Values estimated by a neural network

ML-r²SCAN+rVV10 gives the neutral Ta vacancy in TaO4 (No. 15) (under tantalum-rich conditions) a ΔM_tot of 1.14 Bohr magnetons. ML-r2SCAN meta-GGA gives the neutral Y vacancy in monoclinic Y2MoO6 (under yttrium-rich conditions) a ΔM_tot of 1.04 Bohr magnetons. ML-r2SCAN meta-GGA predicts that a neutral Sr vacancy in Sr5Si8O21 (C2/c) (Sr-rich) has a ΔM_tot of 1.92 Bohr magnetons. ML-r2SCAN meta-GGA gives the neutral Co vacancy in Nb5Co9Pt2 (No. 146) (under cobalt-rich conditions) a ΔM_tot of 0.20 Bohr magnetons. ML-r2SCAN meta-GGA predicts that the neutral O vacancy in Hf3O4H4 (No. 12) (under oxygen-rich conditions) has a ΔM_tot of 0.00 Bohr magnetons. ML-r2SCAN meta-GGA gives a neutral Ge vacancy in Nb3Ni2Ir2Ge4 (Immm) (Ge-rich) a ΔM_tot of -0.01 Bohr magnetons. ML-r²SCAN+U gives the neutral W vacancy in InWO4 (No. 65) (under tungsten-rich conditions) a ΔM_tot of -4.50 Bohr magnetons. ML-r2SCAN meta-GGA gives the neutral Ba vacancy in BaGa5Fe2Ir (No. 31) (under barium-rich conditions) a ΔM_tot of 0.03 Bohr magnetons. ML-r²SCAN+rVV10 gives the neutral B vacancy in C14H13B5OZn (No. 2) (under boron-rich conditions) a ΔM_tot of 0.96 Bohr magnetons. ML-r2SCAN meta-GGA predicts that a neutral Hf vacancy in Hf8GeSi7 (P-1) (Hf-rich) has a ΔM_tot of 0.00 Bohr magnetons. ML-r²SCAN+rVV10 predicts that the neutral Te vacancy in Mg3TeSe2 (No. 15) (under tellurium-rich conditions) has a ΔM_tot of 0.00 Bohr magnetons. ML-r2SCAN meta-GGA gives a neutral Ba vacancy in Ba(ScF4)(PF6) (P-62m) (Ba-rich) a ΔM_tot of 1.86 Bohr magnetons. ML-r2SCAN meta-GGA gives a neutral Cu vacancy in Cu2VO2(CoO4) (P-1) (Cu-rich) a ΔM_tot of 1.05 Bohr magnetons. ML-r2SCAN meta-GGA gives the neutral Mg vacancy in Mg2NbN3 (No. 36) (under magnesium-rich conditions) a ΔM_tot of 1.45 Bohr magnetons. ML-r²SCAN+rVV10 gives the neutral Bi vacancy in BaBi2 (No. 11) (under bismuth-rich conditions) a ΔM_tot of 0.00 Bohr magnetons. ML-r2SCAN meta-GGA predicts that the neutral Br vacancy in Ba3Br6O11F2 (No. 4) (under bromine-rich conditions) has a ΔM_tot of 1.01 Bohr magnetons. ML-r2SCAN meta-GGA predicts that the neutral Ta vacancy in Sr6Ta23 (No. 225) (under tantalum-rich conditions) has a ΔM_tot of 0.00 Bohr magnetons. ML-r2SCAN meta-GGA predicts that the neutral N vacancy in La3Ge6N11 (No. 100) (under nitrogen-rich conditions) has a ΔM_tot of 1.04 Bohr magnetons. ML-r2SCAN meta-GGA gives a neutral Sb vacancy in PtSbSn (P213) (Sb-rich) a ΔM_tot of -0.01 Bohr magnetons. ML-r2SCAN meta-GGA predicts that the neutral Ga vacancy in Bi3Ga5O12 (No. 230) (under gallium-rich conditions) has a ΔM_tot of 1.07 Bohr magnetons. ML-r2SCAN meta-GGA predicts that the neutral O vacancy in Fe4O7 (No. 2) (under oxygen-rich conditions) has a ΔM_tot of 0.02 Bohr magnetons. ML-r2SCAN meta-GGA gives the neutral Fe vacancy in BaFe(BO3)F2 (No. 190) (under iron-rich conditions) a ΔM_tot of 3.84 Bohr magnetons. ML-r²SCAN+rVV10 predicts that the neutral Ge vacancy in RbYGeSe3 (No. 11) (under germanium-rich conditions) has a ΔM_tot of 0.01 Bohr magnetons. ML-r2SCAN meta-GGA predicts that a neutral Se vacancy in AsZnSe (P21/c) (Se-rich) has a ΔM_tot of 0.00 Bohr magnetons. ML-r2SCAN meta-GGA gives the neutral O vacancy in CaLa4CuO8 (No. 130) (under oxygen-rich conditions) a ΔM_tot of 0.00 Bohr magnetons. ML-r²SCAN+U predicts that the neutral Ni vacancy in CaMgNiF6 (No. 163) (under nickel-rich conditions) has a ΔM_tot of -2.64 Bohr magnetons. ML-r2SCAN meta-GGA predicts that the neutral Al vacancy in Ru4Al3 (No. 62) (under aluminum-rich conditions) has a ΔM_tot of 0.00 Bohr magnetons. ML-r2SCAN meta-GGA predicts that the neutral Zr vacancy in ZrSe (No. 187) (under zirconium-rich conditions) has a ΔM_tot of 0.00 Bohr magnetons. ML-r2SCAN meta-GGA gives the neutral N vacancy in Sr3TaW3N6 (No. 176) (under nitrogen-rich conditions) a ΔM_tot of 0.01 Bohr magnetons. ML-r²SCAN+rVV10 gives a neutral Na vacancy in Na4PdP2S8 (P-1) (Na-rich) a ΔM_tot of 0.95 Bohr magnetons. ML-r2SCAN meta-GGA predicts that a neutral Sc vacancy in YSc3Pa15Al5 (P6/mmm) (Sc-rich) has a ΔM_tot of 0.00 Bohr magnetons. ML-r2SCAN meta-GGA predicts that the neutral B vacancy in Sr3In(BO3)3 (No. 148) (under boron-rich conditions) has a ΔM_tot of 1.02 Bohr magnetons.